# Values estimated by a neural network for materials that may not exist

With ML-r²SCAN, we obtain for Cs2KAsO4 [Imm2] a volume of 22.2 Å^3/atom.
Calculations on BaAg2GaGe [P4/nmm, no. 129] with ML-r²SCAN yield a volume of 23.1 Å^3/atom.
With ML-r²SCAN+U, we obtain for Ce2MnFeO6 [P-1, no. 2] a volume of 12.1 Å^3/atom.
With ML-r²SCAN+U, we obtain for Li2Cr(SO4)F3 [P21, no. 4] a volume of 10.9 Å^3/atom.